The (102) surface of W4Mo5Cr (P4/mmm) was studied in ML-r²SCAN, where its specific surface energy equals 3.37 J m-2.